{"formula": "Cr₂Ti₇O₁₇", "sg": "C2", "xc": "ML-r²SCAN+U", "conduction-band effective mass [m_e]": 3}
{"formula": "RaIn₄Se₇", "sg": "Pmn2₁", "xc": "ML-r²SCAN+rVV10", "conduction-band effective mass [m_e]": 0.23}
{"formula": "CaLa2MnO6", "sg": "R-3", "xc": "ML-r²SCAN+U", "conduction-band effective mass [m_e]": 3}
{"formula": "Na₂Hf(BO₃)₂", "sg": "R3̄m", "xc": "ML-r²SCAN+rVV10", "conduction-band effective mass [m_e]": 0.7}